crystal & space group & method & real part of the relative permittivity at 633 nm \\
\hline
trigonal WFe₆Ga₂ & P3̄1m & ML-DFT-r2SCAN & 1.1 \\
tetragonal Ba₂LaAl₄Zn₂Pd₆ & P4/n & ML-DFT-r2SCAN & -7.8 \\
trigonal CaTiAl₁₀Ir₂Rh₄ & P3̄m1 & ML-DFT-r2SCAN & -1.1 \\
rhombohedral MnAl₁₂V₅RuW & R3 & ML-DFT-r2SCAN & 3.1 \\